Estimates, from a fitted model

For each compound: ML-estimated C12 [GPa]; ML-estimated energy of formation [eV/atom]
Fe2.925Ca0.081Mg0.069Al1.9Si2.9Ti0.1O12 = 110 -2.8
MnSeCu2 = 70 -0.30
TiB<sub>0.591</sub>O<sub>1.379</sub> = 140 -2.6
Cu<sub>0.9</sub>Pt<sub>0.1</sub> = 120 -0.07
Mn<sub>2.43</sub>Co<sub>0.0235</sub>Fe<sub>0.4465</sub>Ca<sub>0.12</sub>Al<sub>1.98</sub>Si<sub>3</sub>O<sub>12</sub> = 110 -2.9
Sc<sub>0.5</sub>Lu<sub>0.5</sub> = 38 -0.12
Sb<sub>6.82</sub>Te<sub>0.18</sub>Mo<sub>3</sub> (space group Im-3m) = 79 -0.08
HfN<sub>3</sub> = 120 -0.73
MnAlPt<sub>2</sub> = 150 -0.78
Cd<sub>0.06</sub>Cu<sub>1.9</sub>O = 100 -0.59
AlNi0.85Co0.15 = 120 -0.62
Cu0.74Au0.26 (space group Fm-3m) = 130 -0.06
GeRh<sub>3</sub> = 180 -0.36
Tl<sub>2</sub>TcAsF<sub>11</sub> = 11 -2.2
EuIr<sub>6</sub> (space group Pm-3m) = 160 -0.20
LiAu (space group Fm-3m) = 55 -0.48